# Approximate values from a learned model for known or invented materials

When MnRh3Ga2 (space group P4/mmm) is calculated with ML-DFT (r2SCAN), the resistivity times mean free path along best axis is 18.0 ×10⁻¹⁶ Ω m².
We ran ML-r2SCAN+U on Ba2Eu3Cu2Mg2O12 (space group I4/mmm) and found that its longitudinal sound speed is 5.79 km/s.
We ran ML-r2SCAN+U+rVV10 on F6 Fe1 Sr2 (space group P-1) and found that its highest phonon frequency is 481 cm-1.
When Ga1 V1 Zr2 (space group P63/mmc) is calculated with ML-DFT (r2SCAN), the interband ε2 (0.5 eV) is 41.6.